LuOF in Pbcm was studied in ML-DFT-r2SCAN, where its electron effective mass equals 0.51 m_0.

SrGeN2 in I-42d was studied in ML-DFT-r2SCAN, where its electron effective mass equals 0.30 m_0.

Ga5Sb3Se3 in Cc (carriers: electrons) was studied in ML-HSE06 with spin-orbit coupling where it matters, over all directions, where its electron effective mass equals 0.102 m_0.

Within ML-r²SCAN+U, Ti8Sr12O27 in P-1 is found to have an electron effective mass of 1.20 m_0.

RuYCa2O6 in Pc was studied in ML-DFT-r2SCAN, where its electron effective mass equals 5.7 m_0.

Ca2ZnCr2NiGeO10 in Cmcm was studied in ML-r²SCAN+U, where its electron effective mass equals 7.0 m_0.

CeRbKF6 in P-31c was studied in ML-DFT-r2SCAN, where its electron effective mass equals 48 m_0.

Ba5Rb2F12 in R-3m was studied in ML-r²SCAN+rVV10, where its electron effective mass equals 0.60 m_0.

YBaRbCl6 in C2/m was studied in ML-r²SCAN+rVV10, where its electron effective mass equals 3.2 m_0.

Within ML-r²SCAN+rVV10, SnIn4S4 in Pa-3 is found to have an electron effective mass of 0.183 m_0.

Er(IO3)3·2H2O in P-1 was studied in ML-r²SCAN+rVV10, where its electron effective mass equals 2.12 m_0.

TlRbSiSe3 in C2/m was studied in ML-r²SCAN+rVV10, where its electron effective mass equals 0.88 m_0.

KCN2H in Pbcm was studied in ML-DFT-r2SCAN, where its electron effective mass equals 0.66 m_0.

Within ML-r²SCAN+rVV10, CeHFI in P63mc is found to have an electron effective mass of 26.7 m_0.

Pd3Rb4Fr2Br8F4 in P2 was studied in ML-r²SCAN+rVV10, where its electron effective mass equals 1.92 m_0.

protactinium tetraiodide in I4_1/amd was studied in ML-r²SCAN+rVV10, where its electron effective mass equals 11.3 m_0.

H15C10Br2N3O4 in P21 was studied in ML-r²SCAN+rVV10, where its electron effective mass equals 9.0 m_0.

Within ML-r²SCAN+rVV10, NaTlAl2Cl8 in R-3 is found to have an electron effective mass of 1.09 m_0.

Within ML-r²SCAN+U, MgCuVP2O8F2 in P1 is found to have an electron effective mass of 6.7 m_0.

Within ML-r²SCAN+rVV10, In3AsTe6 in P-1 is found to have an electron effective mass of 0.35 m_0.

CdZnZr3Se4S4 in C2/m was studied in ML-DFT-r2SCAN, where its electron effective mass equals 0.64 m_0.

Within ML-r²SCAN+rVV10, SnCaTeO6 in P-31c is found to have an electron effective mass of 0.44 m_0.

H12C2N4O3 in Pm was studied in ML-r²SCAN+rVV10, where its electron effective mass equals 1.10 m_0.

Al7Cd3Br26Cl in Imm2 was studied in ML-r²SCAN+rVV10, where its electron effective mass equals 0.49 m_0.